amorphous Ge16As9Se75
functional: ML-r²SCAN+rVV10
remark: a learned potential made the glass
formation energy: -0.08 eV/atom

amorphous Al-Pb-O (cation ratio Al:Pb = 56:44)
functional: ML-r²SCAN+rVV10
remark: a learned potential made the glass
formation energy: -2.41 eV/atom